# Values estimated by a neural network for materials that may not exist (not first-principles results)

ML-r2SCAN+rVV10 predicts that delafossite CeKS₂ has an energy of the next same-spin conduction band above the lowest conduction band of 0.07 eV.
ML-r2SCAN+U predicts that triclinic SnCrSbF₆ [P1, triclinic] has an energy of the next same-spin conduction band above the lowest conduction band of 0.37 eV.
ML-r2SCAN+U predicts that monoclinic MnZn₂SbO₆ [P2₁/m, monoclinic] has an energy of the next same-spin conduction band above the lowest conduction band of 0.97 eV.
ML-r2SCAN+U predicts that triclinic Mo₅Cu₄O₁₇ [P1̄, triclinic] has an energy of the next same-spin conduction band above the lowest conduction band of 0.02 eV.
ML-r2SCAN+U gives monoclinic Fe₆ZnMgP₆O₂₆ [P2₁/m, monoclinic] an energy of the next same-spin conduction band above the lowest conduction band of 0.01 eV.
ML-r2SCAN+U gives rhombohedral WTi₃Gd₂O₁₂ [R3̄m, rhombohedral] an energy of the next same-spin conduction band above the lowest conduction band of 0.05 eV.
ML-r2SCAN+rVV10 predicts that rhombohedral CeCsO₂ [R3̄m, rhombohedral] has an energy of the next same-spin conduction band above the lowest conduction band of 0.32 eV.
ML-r2SCAN+U predicts that Cs14KNi10F36 [Immm] has an energy of the next same-spin conduction band above the lowest conduction band of 0.08 eV.